Machine-learning estimates, not calculations

wurtzite GaN (P63mc), interstitial Fe atom next to a single Si atom replacing N
functional: ML-estimated HSE06
binding energy evaluated at the valence band's top: 0.09 eV

monoclinic HfO2, Lu on Hf's site next to Si on O's site
functional: surrogate HSE06
binding energy of the -3 complex: -0.49 eV

zinc-blende GaAs (F-43m), La_Ga-Li_Ga pair
functional: ML-estimated HSE06
complex binding energy for total charge -2: 0.12 eV

Hf0.5Zr0.5O2 in hafnia's polar orthorhombic form, with Hf and Zr in alternate (001) planes, Sc on the Zr site paired with a Zr vacancy
functional: estimated HSE06
remark: shallow levels aren't counted
location of ε(-3/-5) above the valence band edge: 2.18 eV

bixbyite In2O3 (Ia-3), P occupying one O site and Ti substituting for In side by side
functional: ML-estimated HSE06
remark: shallow levels aren't counted
transition level above valence band (+4/+2): 1.43 eV

2H-MoS2, complex of Ti replacing a Mo atom and substitutional Ti on the Mo sublattice
functional: ML-estimated HSE06
equilibrium binding energy at the conduction band's bottom: -1.51 eV

diamond (C), Au on C's site next to interstitial O
functional: ML-estimated HSE06
binding energy when E_F lies at the valence band's top: 2.73 eV

α-Al2O3, nearest-neighbor pair of a C_i interstitial and Si substituting for Al
functional: estimated HSE06
remark: shallow levels aren't counted
(-2/-3) level measured from the valence band maximum: 7.14 eV

fluorite CaF2, Te on interstitial sites in the 0 charge state
functional: surrogate r2SCAN
migration enthalpy: 0.84 eV

hafnon, HfSiO4, 1NN complex of the Be-on-Hf substitution with Ti occupying one Si site
functional: surrogate HSE06
binding energy when E_F lies at the valence band's top: 0.5 eV

beta-Si3N4 (P63/m), O at a site normally held by N adjacent to an interstitial Cr atom
functional: ML-estimated HSE06
remark: shallow levels aren't counted
transition level above valence band (-2/-3): 5.38 eV

4H-SiC, Ge substituting for C and Sc occupying one Si site side by side
functional: ML-HSE06
remark: shallow levels aren't counted
+1/0 level, VBM-referenced: 0.66 eV

InGaAs2 (P-4m2), interstitial Mo atoms, q = +1, ordered zinc-blende
functional: ML-HSE06
migration energy: 0.76 eV

zinc-blende ZnSe (F-43m), Sn_Zn-Li_i pair
functional: ML-predicted HSE06
charge-neutral pair binding energy: 0.29 eV

wurtzite AlN (P63mc), As_N-H_i complex
functional: ML-HSE06
remark: shallow levels aren't counted
transition level below conduction band (+2/+1): 5.09 eV

β-Ga2O3, C_O-V_Ga complex
functional: ML-estimated HSE06
binding energy of the pair in charge state -3: 0.29 eV

wurtzite ZnO (P63mc), nearest-neighbour configuration of Ga substituting for Zn and Mo substituting for Zn
functional: ML-HSE06
energy gain upon Ga_Zn(+1) + Mo_Zn(+1) + e⁻ → Ga_Zn–Mo_Zn(+1): -0.26 eV

alpha-quartz SiO2 (P3221), 1NN complex of Lu at a site normally held by Si with S on the O sublattice
functional: estimated HSE06
binding energy with pair and constituents neutral: 1.98 eV

baddeleyite (ZrO2), Ba_Zr-Cl_i complex
functional: ML-estimated HSE06
equilibrium binding energy at the host's own trapped hole's level: 0.34 eV

La2O3, C substituting O and migrating via a O vacancy, q = -2, hexagonal
functional: ML-estimated r2SCAN
migration barrier: 2.16 eV

rutile GeO2 (P42/mnm), Y-on-Ge substitution and the Se-on-O substitution on neighbouring sites
functional: ML-HSE06
remark: shallow levels aren't counted
transition level below conduction band (+5/+3): 3.38 eV

2H-WSe2, nearest-neighbour pair of an extra H atom between lattice sites and a single Ga atom replacing W
functional: surrogate HSE06
defect-pair binding energy for Ga_W(-1) + H_i(+1) → Ga_W–H_i(0): 0.7 eV

SnO2 (P42/mnm), Co migration by the interstitial mechanism, rutile, charge 0
functional: estimated r2SCAN
diffusion barrier: 0.34 eV

rutile TiO2 (P42/mnm), nearest-neighbor pair of silicon on the titanium site and an Al_Ti substitution
functional: estimated HSE06
binding energy (positive if they attract) (between neutral defects): 0.2 eV

germanium, Ru interstitial carrying total charge 0
functional: ML-r2SCAN
activation energy for migration: 0.71 eV

bixbyite Sc2O3, Fe_i in charge state +3
functional: ML-estimated r2SCAN
migration barrier: 1.65 eV

zinc-blende GaP, Ti at a site normally held by Ga as a nearest neighbour of the Ga vacancy
functional: ML-predicted HSE06
remark: shallow levels aren't counted
-2/-3 thermodynamic level (from VBM): 1.86 eV

sinoite (Si2N2O), Na at a site normally held by Si with O on the N sublattice as its nearest neighbour
functional: ML-HSE06
remark: shallow levels aren't counted
energy of the -1/-2 transition above the valence band top: 2.15 eV

TiC (Fm-3m), Ru_Ti–V_Ti complex, rock-salt
functional: ML-r2SCAN
migration barrier: 4.96 eV

InGaZnO4 (P2/m), 1NN complex of Ta at a site normally held by Zn with one Ca atom in place of a host Ga atom, an ordered alloy
functional: ML-predicted HSE06
remark: shallow levels aren't counted
+2/+1 transition level relative to the CBM (downward): 0.29 eV

zinc-blende GaSb, mobile interstitial Pt [0]
functional: surrogate r2SCAN
migration barrier: 0.56 eV

rock-salt MgO, V_O-Co_i complex
functional: ML-predicted HSE06
remark: shallow levels aren't counted
location of ε(+5/+4) above the valence band edge: 0.26 eV